Estimates, from a fitted model

Columns: ML-estimated bandgap [eV]; ML-estimated static dielectric constant
NaIn0.82Fe0.18O2 (space group #166) 2.75, 12.3
La5Zn5.57Cd0.43O4S7 2.72, 20.1
K6Tl7Sb7Se17 1.43, 24.4
MnH2NCl2 3.90, 6.3
Sr0.97Ca0.03TiO3 (space group #99) 3.26, 480
Ca0.03K2Cd0.97O2 2.80, 9.5
VBrN (space group #59) 1.15, 11.5
HoTlSe2 1.50, 23.1